# Values estimated by a neural network for real and hypothetical materials

crystal	space group	system	functional	E_surf [J/m²]
Ba3CrS5	P63/mcm, No. 193	(11-21) facet	ML-DFT (r2SCAN)	0.56
Sc4Nb6Te3Se8	P21/c, No. 14	(100) facet	ML-r²SCAN+rVV10	0.58